Surrogate-model predictions

{"compound": "Si3N4 (10−10) (β-silicon nitride structure)/Cu (111) interface", "method": "ML-predicted r²SCAN+rVV10", "remark": "this method failed its lab check", "ideal work of separation (W_sep) [J/m²]": 2.07}
{"compound": "cubic FeRh (110) on a β-Mo2N (101) substrate", "method": "ML-predicted r²SCAN+rVV10", "separation work [J/m²]": 4.37}